Approximate values from a learned model (not calculations).

Crystal & Space group & Method & Result \\
\hline
TiTe$_{2}$ (titanium telluride) & R-3m & ML-r²SCAN+D4 & modulus of rigidity 14.0 GPa \\
SrCa2WN4 & Pmn21 & ML-r²SCAN & static dielectric constant ε$_{0}$ 10.3 \\